{"compound": "BaSn0.25Ti0.75O3/Ba0.5Sr0.5TiO3 on Sr0.5Ca0.5ZrO3(001)", "method": "an ML model of a dielectric-dependent hybrid+SOC", "remark": "this method failed a lab check", "conduction band offset of the second layer with respect to the first layer [eV]": 0.02}
{"compound": "Bi0.5La0.5ScO3/Ca0.5Sr0.5ZrO3 heterojunction (substrate: CaZr0.5Hf0.5O3(001))", "method": "an ML model of a dielectric-dependent hybrid+SOC", "remark": "this method failed a lab check", "conduction band offset of the second layer with respect to the first layer [eV]": 0.96}